Machine-learning estimates for materials that may not exist (not calculations).

We ran ML-r²SCAN on a neutral Pt vacancy (V_Pt) in Pt₅Cu₃Sn₈ in #221 (Pt-rich) and found that its energy of formation is 0.87 eV.
We ran ML-GGA-PBEsol on the (021) surface of IrRh2Ge3 in Pnma and found that its work function Φ is 4.76 eV.
We ran ML-r²SCAN+rVV10 with HSE06 band edges on Cu(001) on MgGa2O4(001) (spinel structure) and found that its n-type SBH is 1.44 eV.
When the (001) Au₄Zn₃Al surface in #139 is calculated with ML-r²SCAN, the H adsorption energy (r2SCAN) is 0.13 eV.
When trimolybdenum phosphide in #82 is calculated with ML-r²SCAN, the K0 is 267 GPa.
When vacancy-mediated S self-diffusion in sulfur in #194 (path: the easiest) is calculated with ML-r²SCAN+rVV10 on a learned potential's paths, the diffusion barrier is 0.67 eV.
When amorphous Te₀.₈₅Y₀.₁Ta₀.₀₅Ox is calculated with ML-r²SCAN (remark: a learned potential made the glass), the predicted band gap including tail states is 2.44 eV.
When GdBi₄O₈ in #8 is calculated with ML-HSE, the predicted energy gap is 0.39 eV.
We ran ML-r²SCAN+rVV10 on Cs4CaMg3Tl4Cl24 in P-1 and found that its predicted energy gap is 2.26 eV.
When Hf₂CuNi₉Pt₇Rh₅ in #139 is calculated with ML-r²SCAN, the unscreened plasma frequency is 3.88 eV.
When C12H20N4O12P4 in P-1 is calculated with ML-HSE, the predicted energy gap is 4.91 eV.
When Y₃Pt₂Ag in #65 is calculated with ML-r²SCAN, the E_form is -0.97 eV/atom.
We ran ML-r²SCAN on AlGaSb₂(001) covered by ZrIr₃ and found that its interfacial energy per unit area (γ_int) is 0.62 J m-2.
We ran ML-r²SCAN on Sr₂Rh₂(B₂O₅)(BO₃)₂ in #2 (remark: without LO-TO splitting) and found that its maximum zone-center phonon frequency (no LO-TO splitting) is 1451 cm⁻¹.
We ran ML-r²SCAN on K₂Sn(SbO₄)₂ in #147 and found that its effective hole mass is 13.8 m₀.
When SrTi₃Sn₂O₉ in #26 is calculated with ML-DD-RSH-CAM with spin-orbit coupling, the predicted energy gap is 2.99 eV.
When W incorporated on the Ta sublattice (W_Ta) in GdTa₆InO₁₈ in #62 is calculated with ML-HSE (remark: further charges may be stable), the (+/0) thermodynamic transition level above the valence band edge is 3.33 eV.
We ran ML-r²SCAN+rVV10 on the (101) AlNO₄ surface in #4 and found that its surface formation energy is 0.39 J m-2.
When amorphous S61Ge27La12 oxide is calculated with ML-r²SCAN+rVV10 (remark: a learned potential made the glass), the density is 3.48 g/cm3.
We ran ML-r²SCAN on AgRhSO₆ in #163 (remark: without LO-TO splitting) and found that its maximum zone-center phonon frequency (no LO-TO splitting) is 833 cm⁻¹.
When amorphous zirconium lanthanum oxynitride (Zr₀.₈₉La₀.₁₁O₁.₄₁₅N₀.₃₅₄) is calculated with ML-r²SCAN+rVV10 (remark: a learned potential made the glass), the E is 135 GPa.
When the (001) surface of TiGe20Si11 in I-42m is calculated with ML-r²SCAN, the ionization potential (IP) is 4.90 eV.
We ran ML-r²SCAN+rVV10 with HSE06 band edges on Cu incorporated on the Al sublattice (Cu_Al) in CdAlSbTe in #160 (in the growth regime where the defect forms most readily) (remark: further charges may be stable) and found that its energy of defect formation with the Fermi level at the gap centre is 1.15 eV.
We ran ML-r²SCAN on Li₃Ir₃S₈ in #166 and found that its K0 is 72 GPa.